Output of a DFT surrogate (not calculations):

[ML-r2SCAN+rVV10] amorphous Ta56Ba23Fe21 oxide (remark: a learned potential made the glass): material density = 6.8 g/cm3